Estimates, from a fitted model

# ML-estimated Young modulus [gigapascals]; ML-estimated enthalpy of formation ΔH_f [eV/atom]; ML-estimated bulk modulus [gigapascals]; ML-estimated thermal conductivity [W/(m K)]
NiNb$_{2}$ is 198 -0.15 200 12.9
Sr$_{4}$BTaO$_{8}$ is 117 -3.22 90 1.39
TiZrS$_{4}$ is 63 -1.59 42 4.21
NiLi$_{2}$Ge is 92 -0.42 74 48.6
V$_{0.41}$Pt$_{0.59}$ is 320 -0.40 240 19.6
As4Mn is 154 -0.17 80 3.96
VC$_{0.8536}$O$_{0.0264}$ is 413 -0.62 260 20.1
Mn$_{2}$Al is 244 -0.20 150 20.4